# Values estimated by a neural network for possibly hypothetical materials (not calculations)

Ti₃AlN(110) (Pm-3m)/Zn₂PN₃(100) (Cmc2₁) interface | ML-r2SCAN+rVV10 with HSE06 band edges (remark: this method failed a lab check) | Schottky barrier Φn: 1.73 eV
PbMg₂(PO₄)₂ in #14 | ML-DFT-r2SCAN | electron band mass: 1.60 m₀
Co₄SiO₈ in #216 | ML-r2SCAN+U (remark: without LO-TO splitting) | highest optical phonon frequency at Γ: 837 cm-1
MnW3(PO4)4 in Pm | ML-r2SCAN+U | electron band mass: 2.8 m₀
ZnS (zinc sulfide) in #156, O replacing S | ML-DFT-HSE06 (remark: further charges may be stable) | transition level ε(-1/0) measured from the VBM: 3.42 eV
Ga₆PdBi(110) surface in #200 | ML-DFT-r2SCAN | WF: 4.20 eV
Ga₀.₆Si₀.₄O₁.₇/single-layer MoS₂ gate stack | ML-r2SCAN with hybrid band edges (remark: a learned potential made the glass; this method failed a lab check) | conduction band discontinuity ΔEc (positive if higher in Ga₀.₆Si₀.₄O₁.₇): 0.98 eV
Fr₆I₂Br₃ in #12 | ML-r2SCAN+rVV10 | predicted energy gap: 0.00 eV
Ti₅ScC₆ in #12, Ti/Sc site exchange, charge: 0 | ML-DFT-r2SCAN | energy required to interchange two atoms on nearby lattice sites: -0.06 eV
KYMg₂Se₄(01-12) surface in #164, from the bulk band edges | ML-DFT-HSE06 | ionisation energy: 5.48 eV
CaSnO₃/LaAlₓIn₁₋ₓO₃ (x = 0.5) heterojunction on a (001) Sr₀.₅Pb₀.₅Zr₀.₇₅Ti₀.₂₅O₃ substrate | an ML model of a dielectric-dependent hybrid+SOC (remark: this method failed a lab check) | valence band discontinuity ΔEv (positive if higher in CaSnO₃): -0.63 eV
La₂Ni₃RhSi₄ in #29 | ML-DFT-r2SCAN | predicted energy gap: 0.00 eV
Y₃Ru₈Zn in #160 | ML-DFT-r2SCAN | predicted energy gap: 0.00 eV
YCuSe₂ in #156, migration of the Y interstitial, ion charge: 1, path: the easiest | ML-HSE06 on a learned potential's paths | migration barrier: 1.42 eV
ScTa4C2O15 in P-1 | ML-DFT-r2SCAN | isotopically pure average lattice thermal conductivity at 300 K (r2SCAN, BTE): 4.0 W/m·K
CaGd₂O₄ in #57 | ML-DFT-r2SCAN (remark: without LO-TO splitting) | highest optical phonon frequency at Γ: 614 cm-1